These calculated values have been blurred a little, so none is exact.

Note on a-Ti0.50Si0.50/Si (contact sample 14, dopant: As_Si, plane 4, site 4, NN: 4 Si): energy of segregation from the bulk with approximate r²SCAN (Ansatz, unrelaxed) is -0.23 eV.
The value we adopt for the approximate HSE06 (VASP, unrelaxed, k points: 2) energy of segregation from the bulk of Se for Si in plane 4 (site 2, with 2 Ge and 2 Si as neighbours) at a contact of amorphous Ti0.50(Si,Ge)0.50 on Si0.5Ge0.5, sample 13 is -0.78 eV.
The energy of segregation from the bulk that approximate r²SCAN (VASP, relaxed, force limit: 0.015, k points: 3) assigns to the Si/amorphous Ti0.50Si0.50 interface (sample 14) with Se in place of Si at site 2 of layer 2 (neighboring atoms: 2 Ti and 3 Si) is about -1.4 eV.
System: As for Si in plane 2 (site 1, with 1 Ti and 4 Si as neighbours) at a contact of amorphous Ti0.50Si0.50 on Si, sample 11; functional: approximate r²SCAN (VASP, unrelaxed); energy of segregation from the bulk: -0.26 eV.
At the approximate r²SCAN (Ansatz, unrelaxed) level, the energy of segregation from the bulk for a-Co0.50Si0.50/Si (contact sample 1, dopant: P_Si, plane 5, site 1, NN: 4 Si) is -0.62 eV.
In approximate r²SCAN (VASP, relaxed), the energy of segregation from the bulk associated with Sb in a void of the film (site 2, with 3 Ti and 6 Si as neighbours) at a contact of amorphous Ti0.50Si0.50 on Si, wide sample 7 is -0.77 eV.
The value we adopt for the approximate HSE06 + SOC energy of segregation from the bulk of a-Mo0.33Si0.67/Si (contact sample 2, dopant: Sn_Si, plane 4, site 1, NN: 4 Si) is about 0.06 eV.
The approximate r²SCAN (VASP, relaxed, force limit: 0.01, spin orbit: False) energy of segregation from the bulk for the Si/amorphous Hf0.50Si0.50 interface (sample 3) with In in place of Si at site 4 of layer 2 (neighboring atoms: 2 Hf and 4 Si) is about -1.55 eV.
As for the Si/amorphous Ti0.50Si0.50 interface (sample 11) with P in place of Si at site 3 of layer 1 (neighboring atoms: 6 Ti and 2 Si), the energy of segregation from the bulk with approximate r²SCAN (VASP, relaxed, k points: 4) comes out at -0.80 eV.
The short answer is that the approximate r²SCAN (VASP, relaxed) energy of segregation from the bulk for the selenium atom replacing silicon at site 6 of layer 1, next to 3 Ti and 3 Si atoms, in wide sample 2 of an amorphous Ti0.50(Si,Ge)0.50 contact to Si0.5Ge0.5 is about -2.3 eV.
For a-Ti0.33Si0.67/Si (contact sample 1, dopant: B_Si, plane 3, site 1, NN: 4 Si), the energy of segregation from the bulk expected from approximate r²SCAN (VASP, relaxed) is -0.6 eV.
